## Ni2SiSn2 (P6_3/mmc)
ML-HSE06 hybrid DFT results
predicted energy band gap: 0.00 eV

## InAlSiO5 (Cmc21)
ML-HSE06 hybrid DFT results
predicted energy band gap: 4.77 eV

## RbCa2GdSn12O16 (P1)
ML-HSE06 hybrid DFT results
predicted energy band gap: 2.15 eV

## RbPrCdS3 (Cmcm)
ML-QSGW results
remark: 4f levels left out
predicted energy band gap: 4.77 eV

## Na8BeIn6GeTe16 (R-3m)
ML-HSE06 hybrid DFT results
predicted energy band gap: 0.33 eV

## HfNiF6 (P-42m)
ML-HSE06 hybrid DFT results
predicted energy band gap: 6.60 eV

## Al9Co2BC9 (P1)
ML-HSE06 hybrid DFT results
predicted energy band gap: 0.57 eV

## Sr6YGa(BO3)6 (R-3)
ML-HSE06 hybrid DFT results
predicted energy band gap: 6.61 eV